To the reader: each result here is what a machine-learned model estimates the named functional would give, not a calculation or measurement. Some random noise has been added.

The complex binding energy (isolated defects minus complex) for neutral defects that ML-HSE assigns to the complex formed by In-site Hf and a Nb interstitial defect in ZB indium monophosphide is 0.7 eV.
Entry for the Li_i–Sc_i complex in α-quartz GeO2 (P3121): ML-HSE E_bind for neutral defects (isolated defects minus complex) = 0.3 eV.
As for the complex formed by interstitial B and interstitial vanadium in GaInO4Zn (P2/m, No. 10, ordered alloy structure), the binding energy Eb for neutral defects (> 0 is attractive) with ML-HSE comes out at -0.4 eV.
Checked the ML-HSE binding energy of the complex for neutral defects (positive if bound) for the F–S complex (F(O)–S(O)) in alpha-quartz silica and got 0.0 eV.
For reference, the ML-HSE binding energy for neutral pair from neutral constituents (> 0 is attractive) for the Ag-Co pair (Ag$_{Sn}$–Co$_{i}$) in rutile SnO$_{2}$ is about 3.62 eV.
As for the N–Re complex (NO–ReCu) in cuprite copper(I) oxide, the binding energy of the complex (neutral pair from neutral constituents, positive = bound) with ML-HSE comes out at 2.10 eV.
Note on the Bi–Pd complex (BiSn–PdSn) in tetragonal SnO: E_b (energy cost of separating the pair) for neutral defects with ML-HSE is about 0.8 eV.
Within ML-HSE, the complex binding energy (positive if bound) for neutral defects for the H_O-As_Ce associate in ceria (CeO2) comes to 2.7 eV.
The ML-HSE result for the complex binding energy (neutral pair from neutral constituents, positive if bound) of Ag on C's site next to Mo on C's site in C (Fd-3m) is about 0.12 eV.
